Machine-learning estimates, not calculations

formula & symmetry & system & method & remark & +6/+5 charge-state transition energy above the VBM [eV] \\
\hline
α-Al2O3 & R-3c & one Co atom in an interstitial position in the first coordination shell of the C_O substitutional defect & estimated HSE06 & shallow levels aren't counted & 0.65 \\